Q: What does ML-HSE give for the (11-24) surface of SrO (P63/mmc) (from the bulk band edges)?
A: The VBM depth below vacuum is 4.15 eV.

Task: estimate the ML-HSE result for the (21-31) facet of ordered Ba₀.₆₂₅Ca₀.₃₇₅Te (No. 166) (from the bulk band edges).
Answer: VBM depth below vacuum 4.71 eV

Q: What does ML-HSE give for the (001) facet of barium selenite (No. 11) (from the bulk band edges)?
A: The VBM depth below vacuum is 6.30 eV.

Task: estimate the ML-r²SCAN result for the (11-22) facet of Cu1 Li1 Na2 O2 (No. 193) (from the bulk band edges).
Answer: VBM depth below vacuum 3.10 eV

Task: estimate the ML-HSE result for the (103) facet of Ca3 In1 Lu1 O6 (No. 139) (from the bulk band edges).
Answer: VBM depth below vacuum 4.76 eV

Task: estimate the ML-r²SCAN result for the (10-10) facet of Ag6 Ge1 Se8 W1 (No. 186) (from the bulk band edges).
Answer: VBM depth below vacuum 5.30 eV

Task: estimate the ML-r2SCAN+rVV10 result for the (001) facet of MgSiF₆·4H₂O (No. 14) (from the bulk band edges).
Answer: VBM depth below vacuum 8.61 eV

Task: estimate the ML-HSE result for the (110) surface of HoTaO4 (C2/c) (from the bulk band edges) (remark: 4f levels left out).
Answer: VBM depth below vacuum 6.44 eV

Task: estimate the ML-HSE result for the (11-1) surface of Cr2NiVO6 (P21/c) (from the bulk band edges).
Answer: VBM depth below vacuum 6.43 eV

Task: estimate the ML-HSE result for the (0001) facet of Br6 K1 Pb1 Sc1 (No. 163) (from the bulk band edges).
Answer: VBM depth below vacuum 6.99 eV

Q: What does ML-HSE give for the (110) facet of Mg2 N3 Nb1 (No. 63) (from the bulk band edges)?
A: The VBM depth below vacuum is 4.89 eV.

Task: estimate the ML-r²SCAN result for the (001) facet of Ge2 O6 Ta1 (No. 14) (from the bulk band edges).
Answer: VBM depth below vacuum 6.83 eV

Q: What does ML-r²SCAN give for the (100) surface of CaSe2O5 (P21/c) (from the bulk band edges)?
A: The VBM depth below vacuum is 7.37 eV.

Task: estimate the ML-HSE result for the (111) surface of Ga2Bi6P2O17 (C2) (from the bulk band edges).
Answer: VBM depth below vacuum 6.73 eV

Q: What does ML-HSE give for the (041) facet of B4 Cs1 O6 (No. 55) (from the bulk band edges)?
A: The VBM depth below vacuum is 6.45 eV.

Task: estimate the ML-r²SCAN result for the (001) facet of La3 N4 Sc1 (No. 8) (from the bulk band edges).
Answer: VBM depth below vacuum 2.56 eV

Q: What does ML-HSE give for the (101) facet of strontium metaborate (No. 11) (from the bulk band edges)?
A: The VBM depth below vacuum is 7.29 eV.

Q: What does ML-HSE give for the (010) facet of Cu1 Se3 Sr1 Y1 (No. 63) (from the bulk band edges)?
A: The VBM depth below vacuum is 3.45 eV.

Q: What does ML-HSE give for the (100) facet of Cd1 Mg3 S16 Ti4 Y4 (No. 7) (from the bulk band edges)?
A: The VBM depth below vacuum is 5.20 eV.

Q: What does ML-HSE give for the (010) facet of Ba1 In2 O4 (No. 62) (from the bulk band edges)?
A: The VBM depth below vacuum is 6.00 eV.

Q: What does ML-HSE give for the (130) facet of copper(III) oxide (No. 43) (from the bulk band edges)?
A: The VBM depth below vacuum is 7.75 eV.

Task: estimate the ML-HSE result for the (110) facet of F8 Mn3 Zn1 (No. 21) (from the bulk band edges).
Answer: VBM depth below vacuum 7.32 eV

Task: estimate the ML-HSE result for the (001) facet of Co3 In1 O6 (No. 12) (from the bulk band edges).
Answer: VBM depth below vacuum 5.90 eV

Q: What does ML-r2SCAN+rVV10 give for the (102) surface of BaCdSbF (P4/nmm) (from the bulk band edges)?
A: The VBM depth below vacuum is 3.55 eV.

Task: estimate the ML-r²SCAN result for the (010) facet of Be1 Ca1 S2 (No. 26) (from the bulk band edges).
Answer: VBM depth below vacuum 5.31 eV

Q: What does ML-HSE give for the (331) facet of antifluorite dimagnesium carbide (from the bulk band edges)?
A: The VBM depth below vacuum is 3.91 eV.

Task: estimate the ML-HSE result for the (100) facet of Cd1 F6 Pb1 Rb2 (No. 75) (from the bulk band edges).
Answer: VBM depth below vacuum 6.48 eV

Q: What does ML-HSE give for the (20-21) facet of barium fluoride (No. 189) (from the bulk band edges)?
A: The VBM depth below vacuum is 8.49 eV.

Q: What does ML-HSE give for the (010) facet of Ba2 Nb1 O6 Sc1 (No. 14) (from the bulk band edges)?
A: The VBM depth below vacuum is 7.08 eV.

Task: estimate the ML-r2SCAN+U result for the (110) facet of O45 Si16 Ti8 (No. 58) (from the bulk band edges).
Answer: VBM depth below vacuum 4.92 eV

Task: estimate the ML-HSE result for the (0001) facet of molybdenum dinitride (No. 187) (from the bulk band edges).
Answer: VBM depth below vacuum 7.12 eV

Task: estimate the ML-HSE result for the (12-32) facet of Al1 Cs1 Hg2 Te4 (No. 167) (from the bulk band edges).
Answer: VBM depth below vacuum 5.39 eV